Learned estimates of DFT results.

ML-r²SCANh gives PbTeS3 (Pnma) an estimated smallest valence-to-conduction band separation at the same k-point of 2.13 eV. ML-hybrid DFT (HSE06) predicts that Cs3VSe4 (Pnma) has an estimated smallest valence-to-conduction band separation at the same k-point of 2.28 eV.